Predictions of a model fitted to DFT for materials that may not exist (not first-principles results)

Within ML-r2SCAN with hybrid band edges, the Ge2Y2O7/AlGaAs2 interface (remark: a learned potential made the glass; this method failed a lab check) is found to have an electron barrier of 0.6 eV.
Within ML-r2SCAN with hybrid band edges, the Nb0.9Nd0.1O2.4/3C-SiC interface (remark: a learned potential made the glass; this method failed a lab check; 4f levels left out) is found to have an electron barrier of 0.9 eV.
Within ML-r2SCAN with hybrid band edges, the Ga0.5Si0.5O1.07N0.46/GaN interface (remark: a learned potential made the glass; this method failed a lab check) is found to have an electron barrier of 1.7 eV.
amorphous LuInO3 on monolayer WS2 was studied in ML-r2SCAN with hybrid band edges (remark: a learned potential made the glass; this method failed a lab check), where its electron barrier equals 0.5 eV.
amorphous Si2Y2O7 on 4H-SiC was studied in ML-r2SCAN with hybrid band edges (remark: a learned potential made the glass; this method failed a lab check), where its electron barrier equals 1.6 eV.
the P0.7Ga0.3O2.2/Si interface was studied in ML-r2SCAN with hybrid band edges (remark: a learned potential made the glass; this method failed a lab check), where its electron barrier equals 2.9 eV.
the Ta0.8Hf0.2O2.4/1L MoS2 interface was studied in ML-r2SCAN with hybrid band edges (remark: a learned potential made the glass; this method failed a lab check), where its electron barrier equals 1.3 eV.
the Ta2O5/GaAs interface was studied in ML-r2SCAN with hybrid band edges (remark: a learned potential made the glass; this method failed a lab check), where its electron barrier equals 1.1 eV.
Within ML-r2SCAN with hybrid band edges, the Y2Zr2O7/Si3Ge interface (remark: a learned potential made the glass; this method failed a lab check) is found to have an electron barrier of 1.7 eV.
the TaLaO4/Si interface was studied in ML-r2SCAN with hybrid band edges (remark: a learned potential made the glass; this method failed a lab check), where its electron barrier equals 1.5 eV.
Within ML-r2SCAN with hybrid band edges, after melting in r2SCAN, the La2O3/InGaSb2 interface (remark: this method failed a lab check) is found to have an electron barrier of 2.9 eV.
the P0.7Al0.3O2.2/4H-SiC interface was studied in ML-r2SCAN with hybrid band edges (remark: a learned potential made the glass; this method failed a lab check), where its electron barrier equals 3.8 eV.
Within ML-r2SCAN with hybrid band edges, the Al0.8Zn0.2O1.4/1L MoS2 interface (remark: a learned potential made the glass; this method failed a lab check) is found to have an electron barrier of 1.9 eV.
Within ML-r2SCAN with hybrid band edges, the Sr0.9Hf0.1O1.1/GaN interface (remark: a learned potential made the glass; this method failed a lab check) is found to have an electron barrier of 1.2 eV.
amorphous MgSiO3 on monolayer MoS2 was studied in ML-r2SCAN with hybrid band edges (remark: a learned potential made the glass; this method failed a lab check), where its electron barrier equals 3.0 eV.
the Ti0.6Zn0.4O1.6/4H-SiC interface was studied in ML-r2SCAN with hybrid band edges (remark: a learned potential made the glass; this method failed a lab check), where its electron barrier equals -0.2 eV.
Within ML-r2SCAN with hybrid band edges, the Nb0.8Si0.2O1.37N0.15/GaN interface (remark: a learned potential made the glass; this method failed a lab check) is found to have an electron barrier of 0.7 eV.
Within ML-r2SCAN with hybrid band edges, amorphous Ti0.9Lu0.1O1.95 on GaN (remark: a learned potential made the glass; this method failed a lab check) is found to have an electron barrier of 0.6 eV.
Within ML-r2SCAN with hybrid band edges, amorphous Hf2Ta2O9 on Ga2AsP (remark: a learned potential made the glass; this method failed a lab check) is found to have an electron barrier of 1.1 eV.
amorphous Zr0.8Mg0.2O1.8 on InGaAs2 was studied in ML-r2SCAN with hybrid band edges (remark: a learned potential made the glass; this method failed a lab check), where its electron barrier equals 2.5 eV.
Within ML-r2SCAN with hybrid band edges, the Ti0.6Ga0.4O1.8/4H-SiC interface (remark: a learned potential made the glass; this method failed a lab check) is found to have an electron barrier of -0.1 eV.
Within ML-r2SCAN with hybrid band edges, the Ti2Nd2O7/Si interface (remark: a learned potential made the glass; this method failed a lab check; 4f levels left out) is found to have an electron barrier of 1.1 eV.
amorphous Mg2Ta2O7 on monolayer MoTe2 was studied in ML-r2SCAN with hybrid band edges (remark: a learned potential made the glass; this method failed a lab check), where its electron barrier equals 1.6 eV.
the Al0.9Sc0.1O1.5/1L MoSe2 interface was studied in ML-r2SCAN with hybrid band edges (remark: a learned potential made the glass; this method failed a lab check), where its electron barrier equals 1.9 eV.
the Si0.6Ho0.4O1.8/4H-SiC interface was studied in ML-r2SCAN with hybrid band edges (remark: a learned potential made the glass; this method failed a lab check; 4f levels left out), where its electron barrier equals 1.8 eV.
Within ML-r2SCAN with hybrid band edges, the ZrO1.45N0.36/1L WS2 interface (remark: a learned potential made the glass; this method failed a lab check) is found to have an electron barrier of 1.2 eV.
Within ML-r2SCAN with hybrid band edges, amorphous TbYO3 on monolayer WS2 (remark: a learned potential made the glass; this method failed a lab check; 4f levels left out) is found to have an electron barrier of 3.0 eV.
Within ML-r2SCAN with hybrid band edges, amorphous La0.8Y0.2O1.5 on GaN (remark: a learned potential made the glass; this method failed a lab check) is found to have an electron barrier of 1.7 eV.
Within ML-r2SCAN with hybrid band edges, the Ti0.7Sc0.3O1.13N0.48/4H-SiC interface (remark: a learned potential made the glass; this method failed a lab check) is found to have an electron barrier of -0.8 eV.
Within ML-r2SCAN with hybrid band edges, the Sr2Sc2O5/GaN interface (remark: a learned potential made the glass; this method failed a lab check) is found to have an electron barrier of 1.6 eV.
the Y0.8Ta0.2O1.7/Ga2AsP interface was studied in ML-r2SCAN with hybrid band edges (remark: a learned potential made the glass; this method failed a lab check), where its electron barrier equals 1.4 eV.
Within ML-r2SCAN with hybrid band edges, the BScO3/InAs interface (remark: a learned potential made the glass; this method failed a lab check) is found to have an electron barrier of 4.1 eV.